Wherever a method is named below, the value is a machine-learned estimate of what it would give, not a calculation or measurement. Some random noise has been added.

This section concerns a pair made of a bismuth atom occupying a silicon lattice site and a tungsten atom occupying a silicon lattice site in zinc-blende SiGe (F$\bar{4}$3m, ordered mixed crystal), whose binding energy (isolated defects minus complex) for neutral pair from neutral constituents in surrogate HSE06 is 1.14 eV.
Using surrogate r2SCAN, we find that the interface segregation energy for the Na (bcc)/Si (110) heterointerface hosting magnesium on the Si sublattice (remark: an idealized interface) is -2.5 eV.
The surrogate r2SCAN data give the bulk-to-interface transfer energy (dopant energy at the best interface site minus that in the semiconductor) for an interface between PtSi and Ge (110) containing phosphorus on the Ge sublattice (remark: an idealized interface) as -1.3 eV.
In the case of an overlayer of Au (111) on Nb-ended aluminium diboride-type NbB2 (0001) with a sheet density of 1.3e15 fluorine atoms per cm² at the buried interface (remark: this method has passed no lab check, and failed one on pairs that react), the separation energy per unit area (after relaxation, impurity kept on the side that minimizes the energy) from surrogate r²SCAN+rVV10 is 0.30 J/m².
For a pair made of substitutional bromine and a cobalt interstitial defect in diamond cubic Si, the surrogate HSE06 binding energy of the complex (positive means attraction) for neutral pair from neutral constituents is 1.8 eV.
Surrogate HSE06 E_bind for neutral defects (positive means attraction) for the fluorine-fluorine pair (F_O–F_i) in α-SnO (P4/nmm, No. 129): 0.56 eV.
The value we adopt for the surrogate r2SCAN segregation energy per atom (most stable interface position minus a position inside the semiconductor) of the Ti_i defect where a-TaYO4 meets Si (001) (remark: an idealized interface; a learned potential made the glass) is -0.39 eV.
In the surrogate HSE06 description of a nearest-neighbor N<sub>i</sub>–N<sub>Ge</sub> pair in diamond-cubic Ge, the pairing energy for neutral defects (positive = bound) is 2.1 eV.
Density functional theory with surrogate HSE06 puts the binding energy (positive if they attract) (between neutral defects) for As on O's site next to H on O's site in β-Ga2O3 (C2/m) at about -0.3 eV.
The entry for the Ga (010)-on-TiO2 (110) (rutile type) interface carrying 1.33 ML of sulfur (remark: this method failed a lab check: a work of adhesion's change between two substrates) records the surrogate r²SCAN+rVV10 impurity-modified work of separation as 0.69 J/m².
Entry for the complex formed when an interstitial platinum atom joins the Mg3V complex in germanium: surrogate HSE06 sequential binding energy (energy with which the preformed neutral cluster holds one further neutral interstitial) = 2.3 eV.
This section concerns S on N's site next to interstitial B in beta-Si3N4 (P63/m), whose binding energy (positive if they attract) (between neutral defects) in surrogate HSE06 is 0.35 eV.
Property: relaxed interfacial work of separation; system: the CoAl (110)/Co-ended FeSi-type CoSi (111) boundary decorated with chlorine impurities at 1.3e15 cm⁻² (remark: not checked against measurements); surrogate r2SCAN value: about 0.8 J/m².
System: a vacancy–Sb defect pair (Vac(Si)–Sb(Si)) in zinc-blende GeSi (an ordered alloy); functional: surrogate HSE06; binding energy E_b (energy released on pairing) for neutral pair from neutral constituents: 1.36 eV.
What does surrogate r²SCAN+rVV10 give for the work of separation of a film of Pt (001) on delafossite-type PtCoO2 (01-12) with fluorine impurities at 2.9e14 cm⁻² at the interface (remark: this method has passed no lab check, and failed one on pairs that react)? 1.9 J/m².
With exchange and correlation described by surrogate r2SCAN, the relaxed separation work (lower of the values for leaving the impurity on the film or on the substrate) for a layer of Cr (110) on a substrate of TiSi-ended Mn5Si3-type Ti5Si3 (10-11) with hydrogen at 0.80 monolayer coverage sandwiched between them (remark: not checked against measurements) is about 2.4 J/m².
For a defect pair of an oxygen monovacancy and zirconium-site cobalt in monoclinic zirconium(IV) oxide, the pairing energy (neutral defects, energy released on pairing) at the surrogate HSE06 level of theory is 3.80 eV.
